A fitted model's guesses for possibly hypothetical materials

Calculations on crystalline V3Pb on amorphous HfSiO4 with ML-r²SCAN (remark: a learned potential made the glass) yield a work of separation W_sep without relaxation of 1.18 J m-2.

Calculations on Pt2Pd3ReBe4Sr6 [Cmmm, orthorhombic] with ML-r²SCAN+rVV10 yield a bulk modulus B0 of 49.3 GPa.

With ML-r²SCAN, we obtain for YGdO2Br2 [P4mm, tetragonal] (remark: without LO-TO splitting) a highest optical phonon frequency at Γ of 516 cm-1.

Calculations on C8H16Br4S2Te [P21/c, monoclinic] with ML-r²SCAN+rVV10 yield a hole mass of 3.9 m0.

With ML-r²SCAN with HSE06 band edges, we obtain for a Mn dopant on a Mg site in V2Mg3O8 [R-3m, rhombohedral] (remark: further charges may be stable) a (+/0) thermodynamic transition level above the valence band edge of 2.50 eV.

With ML-r²SCAN, we obtain for InZn2AgPo4 [R3m, rhombohedral] an estimated Eg of 0.00 eV.

With ML-r²SCAN, we obtain for BaGe6 on CdSe(10-10) an interfacial energy of -0.96 J m-2.

With an ML model of a dielectric-dependent hybrid + spin-orbit coupling, we obtain for β-Al0.5In0.25Ga1.25O3/β-ScInO3 on β-Al0.25Ga1.75O3(010) (remark: this method failed a lab check) a CBM of the second layer relative to the first layer of 0.02 eV.

Calculations on a F dopant on an O site in SnZnO3 [R-3, rhombohedral] with ML-HSE (remark: further charges may be stable) yield a (0/-) thermodynamic transition level above the valence band edge of 3.58 eV.

With ML-r²SCAN, we obtain for a HfIr3/GaAs(110) stack an interfacial energy of 0.77 J m-2.

Calculations on BaVS2O8 [R-3, rhombohedral] with ML-r²SCAN+U yield a conduction-band effective mass of 7.1 m0.

Calculations on amorphous Co82B12Zr6 with ML-r²SCAN (remark: a learned potential made the glass) yield a formation energy per atom (E_form) of 0.02 eV/atom.

With ML-r²SCAN, we obtain for HfNi deposited on a-HfSiO4, with 7 O/nm² at the interface (remark: a learned potential made the glass) a work of separation W_sep without relaxation of 2.58 J m-2.

Calculations on Pb4Te2SeS [P2/m] (temperature: 300) with ML-r²SCAN+D4 yield a r2SCAN-BTE orientationally averaged lattice thermal conductivity at room temperature in the isotopically pure limit of 0.99 W/m·K.

Calculations on a La dopant on a Zn site in ordered Mg0.5Zn0.5O [Pmc21, orthorhombic] with ML-r²SCAN with HSE06 band edges (remark: further charges may be stable) yield a (+/0) thermodynamic transition level above the valence band edge of 3.79 eV.

With ML-r²SCAN+rVV10, we obtain for Pd2Se3S9Cl4 [P-62m] a conduction-band effective mass of 1.73 m0.